Properties predicted by machine learning for materials that may not exist:

Task: estimate the ML-r2SCAN+rVV10 with HSE06 band edges result for monolayer WSSe (S side down) on Td-WTe2 (remark: this method failed a lab check).
Answer: Ec − EF at the interface 0.59 eV

Task: estimate the ML-r2SCAN+rVV10 result for amorphous Zr oxynitride with 48% N (remark: a learned potential made the glass).
Answer: mass density 5.59 g/cm^3

Q: What does ML-r2SCAN meta-GGA give for SrYCuOsO6 (P1, no. 1)?
A: The electron band mass is 3.9 m₀.

Q: What does ML-HSE06+D3 give for LiGeN (P63mc)?
A: The estimated bandgap is 2.75 eV.

Task: estimate the ML-DD-RSH-CAM result for a Fe atom occupying a Na lattice site in moskvinite KNa2YSi6O15 (remark: further charges may be stable).
Answer: (+1/0) CTL above the VBM 7.55 eV

Task: estimate the ML-r2SCAN with HSE06 band edges result for O on P's site in RuP3 (P-1) (remark: further charges may be stable).
Answer: (+1/0) CTL above the VBM 1.23 eV

Q: What does ML-r2SCAN meta-GGA give for the (102) surface plane of Y3Pd4As4 (Pmmm, no. 47)?
A: The surface formation energy is 1.03 J m⁻².

Q: What does an ML model of a dielectric-dependent hybrid with spin–orbit coupling give for SrHfO3/KNbO3, strained to PbZr0.5Hf0.5O3 (001) (remark: this method failed a lab check)?
A: The VBO (first layer relative to the second layer) is -0.71 eV.